amorphous Ge0.26Te0.67S0.07 by ML-DFT-r2SCAN (remark: a learned potential made the glass) → static dielectric constant ε0 25.3
LiZr16Nb2N20 [P63/m] by ML-DFT-r2SCAN → ΔHf -1.80 eV/atom
a-AlHfTiZrOx (Al:Hf:Ti:Zr = 40:31:15:14) by ML-DFT-r2SCAN (remark: a learned potential made the glass) → static dielectric constant ε0 16.6
LiSr3Pd [P-1] by ML-DFT-r2SCAN → modulus of rigidity (G) 8.3 GPa
1L-PtS2 in contact with Sn(100) by ML-r2SCAN+rVV10 → energy per unit area to separate the interface into unrelaxed slabs 0.49 J m-2
Ca6Mg3ZnO10 [Pmn21], O_i by ML-DFT-HSE06 (remark: further charges may be stable) → trap level Et − Ev (0/1-) 2.45 eV
LaCuO2 [R-3m], N_O by ML-DFT-HSE06 (remark: further charges may be stable) → trap level Et − Ev (0/1-) 1.61 eV
amorphous Mg0.6Hf0.4O1.4 on GaAs by ML-r2SCAN with hybrid band edges (remark: a learned potential made the glass; this method failed a lab check) → conduction band offset (Mg0.6Hf0.4O1.4 relative to GaAs) 2.02 eV